A fitted model's guesses for possibly hypothetical materials

With ML-DFT (r2SCAN), we obtain for SrZn4Ge3(103) in P4/mmm, #123 a surface energy per unit area of 0.66 J m⁻².